# Estimates from a network trained on simulations (not calculations)

ML-r²SCAN run on amorphous Al₂O₃-SiO₂-Ta₂O₅-MgO (30.3 mol% MgO, 22.8 mol% Al₂O₃ and 15.2 mol% Ta₂O₅, balance SiO₂) (remark: a learned potential made the glass) finished: predicted gap with tail states = 4.0 eV
ML-HSE06+SOC run on In0.5Al0.5As/Hg0.0625Zn0.875Cd0.0625Se0.4375Te0.5625 on Ge(110) (remark: this method failed a lab check) finished: electron barrier from the first layer into the second = 0.2 eV